- MgAl2SnN4 [I-42m, tetragonal], diffusion of interstitial Mg, ion charge: 2, path: the easiest: ML-r2SCAN on a learned potential's paths activation barrier for hopping 2.1 eV
- Cu2Si [I4/mmm, tetragonal], diffusion of interstitial Cu, path: the easiest: ML-r2SCAN on a learned potential's paths activation barrier for hopping 0.1 eV
- Ca2Y2Pd15 [R-3m], Pd migration by the vacancy mechanism, path: the easiest: ML-r2SCAN on a learned potential's paths activation barrier for hopping 1.1 eV
- CuCr4VS8 [R3m, rhombohedral], diffusion of interstitial Cu, path: the easiest: ML-r2SCAN on a learned potential's paths activation barrier for hopping 0.2 eV
- Mg4Nb2O9 [P-3c1], O migration by the vacancy mechanism, charge: -2, path: the easiest: ML-HSE06 on a learned potential's paths activation barrier for hopping 1.1 eV
- scandium monoboride (ScB) [Pmmm, orthorhombic], V_B migration, path: the easiest: ML-r2SCAN on a learned potential's paths activation barrier for hopping 1.5 eV
- CsErS2 [P63/mmc], S migration by the vacancy mechanism, charge: -2, path: the easiest: ML-r2SCAN+rVV10 on a learned potential's paths activation barrier for hopping 1.3 eV
- Tl2Zn3S4 [C222, orthorhombic], diffusion of interstitial S, path: the easiest: ML-r2SCAN+rVV10 on a learned potential's paths activation barrier for hopping 0.6 eV
- C24H26N2O2Si2 [P-1, triclinic], diffusion of interstitial Si, ion charge: 2, path: the easiest: ML-HSE06 on a learned potential's paths activation barrier for hopping 0.9 eV
- CaRhGa3 [I4mm, tetragonal], diffusion of interstitial Ga, path: the easiest: ML-r2SCAN on a learned potential's paths activation barrier for hopping 0.3 eV
- MgInSbSe [R3m, rhombohedral], V_Mg migration, ion charge: 2, path: the easiest: ML-r2SCAN+rVV10 on a learned potential's paths activation barrier for hopping 1.0 eV
- RaMoO4 [I41/a], Ra migration by the interstitial mechanism, charge: 2, path: the easiest: ML-r2SCAN on a learned potential's paths activation barrier for hopping 0.2 eV